Surrogate-model predictions

crystal, method, remark, ideal work of separation [J/m2]
LaBi(100) [Fm-3m]/Sm2O2S(0001) [P-3m1] interface, ML-predicted r2SCAN+rVV10, this method failed a lab check: work of separation, 0.91
HfSi2(001) [Cmcm]/W2B(211) [I4/mcm] interface, ML-predicted r2SCAN+rVV10, -, 4.24
Cmcm Y3Ge4(001) on P21/m ZrTe3(10-1), ML-predicted r2SCAN+rVV10, -, 1.47
Fm-3m Rh(110) on P63/mmc WS2(0001), ML-predicted r2SCAN+rVV10, this method failed a lab check: work of separation, 1.67
VNi3(001) [I4/mmm]/Ta5Si3(110) [I4/mcm] interface, ML-predicted r2SCAN+rVV10, -, 5.08
Zr3Te(100) [I-4]/HfN(100) [Fm-3m] interface, ML-predicted r2SCAN+rVV10, -, 2.19
ZrSi2(010) [Cmcm]/Zr3Si(100) [P42/n] interface, ML-predicted r2SCAN+rVV10, -, 3.52
Fm-3m Pd(100) on P-43m Cu3TaS4(100), ML-predicted r2SCAN+rVV10, this method failed a lab check: work of separation, 1.62
Ir(111)–Al-terminated 211 MAX-structured Nb2AlC(0001) interface, ML-predicted r2SCAN+rVV10, "this method has passed no lab check, and failed one on pairs that react", 5.15
Fm-3m Cu(111) on I4/mcm Hf2Si(211), ML-predicted r2SCAN+rVV10, -, 3.48
Pb(111) [Fm-3m]/KO(111) [Cmce] interface, ML-predicted r2SCAN+rVV10, this method failed a lab check: work of separation, 0.32
SrPd2(111) [Fd-3m]/Rh2P(110) [Fm-3m] interface, ML-predicted r2SCAN+rVV10, -, 2.21
Hf(10-11) [P63/mmc]/HoHg(100) [Pm-3m] interface, ML-predicted r2SCAN+rVV10, -, 2.93
Li3Sb(100) [Fm-3m]/ScPdSb(110) [F-43m] interface, ML-predicted r2SCAN+rVV10, -, 1.21
Pb(001)–SrO-terminated cubic perovskite-structured SrTiO3(001) interface, ML-predicted r2SCAN+rVV10, this method failed a lab check: a work of adhesion's change between two substrates, 0.4
NdS2(100) [P21/c]/GeS(100) [Pnma] interface, ML-predicted r2SCAN+rVV10, -, 0.46
Ba2NF(0001) [R-3m]/Ge2As2Te5(0001) [P-3m1] interface, ML-predicted r2SCAN+rVV10, -, 0.57
Fm-3m Co2FeSi(110) on Pmc21 InGaN2(100) [wurtzite (11-20)], ML-predicted r2SCAN+rVV10, this method failed a lab check: work of separation, 2.75
Zr2Ni(211) [I4/mcm]/Cs(110) [Im-3m] interface, ML-predicted r2SCAN+rVV10, -, 0.74
KNdS2(0001) [R-3m]/SrZrO3(100) [Pm-3m] interface, ML-predicted r2SCAN+rVV10, -, 0.55
Fm-3m DyH2(110) on Pm-3m FeRh(110), ML-predicted r2SCAN+rVV10, -, 2.32
ZrRh3(100) [Pm-3m]/YPt2(100) [Fd-3m] interface, ML-predicted r2SCAN+rVV10, -, 3.95
Co(0001) [P63/mmc]/TiSi(110) [Pnma] interface, ML-predicted r2SCAN+rVV10, -, 3.52
Sb2Te(0001) [P-3m1]/NbIr3(110) [Pm-3m] interface, ML-predicted r2SCAN+rVV10, -, 3.22